{"formula": "Be(0001) covered by Nb(110)", "xc": "ML-r²SCAN+rVV10", "remark": "this method failed a lab check", "ideal work of separation (W_sep) [J/m^2]": 4.21}
{"formula": "Ca₂P₂O₇ (calcium pyrophosphate)", "sg": "P1̄", "case": "(110) surface plane, from the bulk band edges", "xc": "ML-hybrid DFT (HSE06)", "valence band maximum below the vacuum level [eV]": 7.94}
{"formula": "WOF₂", "sg": "Immm", "xc": "ML-r²SCAN+U+rVV10", "bulk modulus [GPa]": 91}
{"formula": "MoCo", "sg": "P-6m2", "case": "(30-31) surface", "xc": "an ML model of the study of adsorption in HSE06 (starting from r²SCAN's structures)", "hybrid-DFT (HSE06) adsorption energy for *O [eV]": -1.47}